Surrogate-model predictions for possibly hypothetical materials (not first-principles results).

[ML-HSE06] SmTaS4 (P3c1, no. 158): electronic permittivity = 7.71
[ML-HSE06] PbLaCuS3 (Pnma, no. 62): electronic permittivity = 8.1
[ML-HSE06, on the structure from r2SCANh] KAlO2 (R-3m, no. 166): electronic permittivity in HSE06 = 2.92
[ML-r2SCAN] CsAuCl3 (I-42m): electronic permittivity by r2SCAN = 8.4
[ML-r2SCAN] ordered RbCuTe3.5Se0.5 (P21, no. 4): electronic permittivity by r2SCAN = 11.1
[ML-r2SCAN] RbPaS3 (Pm-3m): electronic permittivity by r2SCAN = 7.27
[ML-r2SCAN and HSE06] RbOsF6 (R-3, no. 148): electronic permittivity = 2.25
[ML-r2SCAN] K3Ba2US6 (C2/m, no. 12): electronic permittivity by r2SCAN = 4.20
[ML-HSE06, on the structure from r2SCAN+U] LaFeO3 (R3c, no. 161): electronic permittivity = 5.27
[ML-r2SCAN] SrMg3GeN4 (Cm, no. 8): electronic permittivity = 5.19
[ML-HSE06] AsB3 (Imma, no. 74): electronic permittivity = 8.2
[ML-HSE06] Ba3O2(O2) (P21/c): electronic permittivity = 3.59